Approximate values: calculated results with some random noise added.

If approximate r²SCAN+rVV10 with HSE06 band edges is used for R-3m NaHoS2(0001) on Fm-3m Mg2Si(111) (remark: 4f levels left out), the resulting valence offset (film less substrate) is about -2.4 eV.
Evaluating the partition energy (inside Al0.5Ga0.5As less inside GaAs) for Sn in place of Al or Ga at the interface of Al0.5Ga0.5As on GaAs(001) (1.56×10¹⁴ per cm²) with approximate HSE06 gives about -0.01 eV.
For reference, the approximate r²SCAN segregation energy (from the interior of GaSb) for interstitial H at the InAs/GaSb(001) interface (1.33×10¹⁴ atoms/cm²) is about 0.0 eV.
If approximate HSE06 is used for the Si₀.₅Ge₀.₅/Si(111) heterostructure with an interfacial Ge or Si atom replaced by In (1.95×10¹⁴ atoms/cm²) (remark: the alloy is an ordered stand-in), the resulting partition energy (inside Si0.5Ge0.5 less inside Si) is about -0.36 eV.
Approximate r²SCAN unrelaxed work of separation for Zr₃Mg/ZrO₂ (remark: a learned potential made the glass): 2.85 J/m².
